| compound | symmetry | theory | predicted band gap [eV] |
|---|---|---|---|
| AlAs₂Y₃ | #194 | ML-DFT-HSE06 | 0.00 |
| F₂NbO₄V | #2 | ML-DFT-HSE06 | 3.44 |
| Cs2TcBr4Cl2 | C2/m | ML-DFT-HSE06 | 2.78 |
| AlAu₃Ba | #63 | ML-DFT-HSE06 | 0.00 |
| CuLa₂O₆Pd | #14 | ML-DFT-HSE06 | 1.96 |
| Bi₂Rb₄Zn | #20 | ML-DFT-HSE06 | 0.93 |
| Ga₃InO₂₀Zn₁₄ | #11 | ML-DFT-HSE06 | 2.53 |
| Ag4MnGe2S7 | Cc | ML-DFT-HSE06 | 2.13 |
| Sr2MgH4F2 | I4/mmm | ML-DFT-HSE06 | 3.33 |
| Cu2ZrO3 | Cm | ML-G0W0 with spin-orbit coupling | 2.58 |
| Ge₂La₆SeTe₃ | #12 | ML-DFT-HSE06 | 0.00 |
| Ca2Tl10Zn3Ni5F30 | Fm-3m | ML-DFT-HSE06 | 4.95 |
| FRhS | #12 | ML-DFT-HSE06 | 2.15 |
| Br₂Cl₂Eu₃LuS₄ | #36 | ML-DFT-HSE06 | 0.36 |
| Cd₃Mg₂P₁₆Si₆Zn₇ | #1 | ML-GW (G0W0@r2SCAN) | 2.44 |
| Fe₇Mo₁₂O₄₈Sc | #146 | ML-DFT-HSE06 | 3.57 |
| NpO₆RbV | #47 | ML-DFT-HSE06 | 3.28 |
| Ba₂O₉Sc₂SrW | #164 | ML-DFT-HSE06 | 3.93 |
| BiTeS4 | C2 | ML-DFT-HSE06 | 1.55 |
| In₆Mo₂Na₂NiO₁₇ | #76 | ML-DFT-HSE06 | 2.85 |
| La₄SSnTe₂ | #74 | ML-DFT-HSE06 | 0.00 |
| N₂NpO₂Ta | #12 | ML-DFT-HSE06 | 2.23 |
| PSbSe₃ | #14 | ML-GW (G0W0@r2SCAN) | 2.19 |
| C₂₂H₂₄O₁₆La₂ | #2 | ML-DFT-HSE06 | 4.71 |
| C8H16Cl2O2Pt | C2/c | ML-DFT-HSE06 | 4.25 |
| Cd₂K₂SSe₂ | #12 | ML-DFT-HSE06 | 2.40 |
| La4Ga6O12(O2) | R3m | ML-DFT-HSE06 | 3.08 |
| Zr8Ti3Al15VB8Ru5 | Pmm2 | ML-DFT-HSE06 | 0.00 |
| HfP₆Sb₂Sr₄ | #218 | ML-DD-RSH-CAM with spin-orbit coupling | 1.51 |
| Ag₃NbS₄ | #215 | ML-G0W0 with spin-orbit coupling | 2.81 |
| As₄MgZn | #1 | ML-QSGW | 1.73 |
| Ca₄LiNaO₂Sb₂ | #123 | ML-DFT-HSE06 | 1.23 |